Machine-learning estimates, not calculations

[ML-HSE06 hybrid DFT] baddeleyite-type HfO2, lutetium–tin complex (LuHf–SnHf): binding energy of the complex for n-type limit, E_F = E_c (positive means attraction) = -0.32 eV
[ML-HSE06 hybrid DFT] alpha-quartz SiO2, hafnium–sulfur complex (HfSi–SO): binding energy of the complex for Hf_Si (q = 0) + S_O (q = 0) -> (Hf_Si–S_O) (q = 0) (positive means attraction) = 0.08 eV
[ML-predicted HSE06 hybrid DFT] diamond cubic Si (No. 227), chlorine–oxygen complex (Cl_i–O_i): binding energy of the complex for neutral defects (positive means attraction) = 0.65 eV
[estimated HSE06 hybrid DFT] cubic diamond (C), substitutional tin impurity next to a vanadium interstitial defect (remark: shallow levels aren't counted): (0/-) level relative to the valence band maximum = 4.37 eV
[estimated r2SCAN meta-GGA] WC-type TaN, diffusion of nitrogen-site magnesium via nitrogen vacancies: migration barrier = 4.69 eV
[ML-estimated r2SCAN meta-GGA] 3C-SiC, diffusion of interstitial phosphorus, q=+3: migration barrier = 2.41 eV
[surrogate HSE06 hybrid DFT] zinc-blende AlAs (No. 216), chlorine–fluorine complex (ClAs–FAs) (remark: shallow levels aren't counted): (2+/0) level relative to the valence band maximum = 1.16 eV
[estimated HSE06 hybrid DFT] HfSiO4 (No. 141), vacancy–chlorine complex (Va_Hf–Cl_i) (remark: shallow levels aren't counted): (4-/5-) level relative to the valence band maximum = 5.72 eV
[ML-estimated HSE06 hybrid DFT] monoclinic ZrO2 (P21/c), I on O's site next to Sr on Zr's site: binding energy of the complex for neutral defects (positive means attraction) = 4.51 eV
[ML-estimated HSE06 hybrid DFT] h-BN (No. 194), arsenic–gallium complex (AsB–GaB): binding energy of the complex for As_B (q = +1) + Ga_B (q = 0) -> (As_B–Ga_B) (q = +1) (positive means attraction) = 0.23 eV
[estimated HSE06 hybrid DFT] ZrSiO4 (I41/amd), Ni on Zr's site next to interstitial Fe (remark: shallow levels aren't counted): (0/-) level relative to the valence band maximum = 3.62 eV
[ML-HSE06 hybrid DFT] InGaZnO4 (No. 10), lanthanum–scandium complex (LaGa–ScGa), ordered alloy phase: binding energy of the complex for La_Ga (q = 0) + Sc_Ga (q = 0) -> (La_Ga–Sc_Ga) (q = 0) (positive means attraction) = 0.09 eV
[ML-r2SCAN meta-GGA] bixbyite In2O3, diffusion of interstitial chlorine, q=+3: migration barrier = 1.73 eV
[ML-HSE06 hybrid DFT] wurtzite BeO, diffusion of interstitial yttrium, q=+3: migration barrier = 1.97 eV
[ML-HSE06 hybrid DFT] B4 ZnO, gallium–lithium complex (Ga_Zn–Li_i): binding energy of the complex for neutral defects (positive means attraction) = -0.56 eV
[ML-predicted HSE06 hybrid DFT] corundum Al2O3, diffusion of interstitial strontium, q=+2: migration barrier = 2.98 eV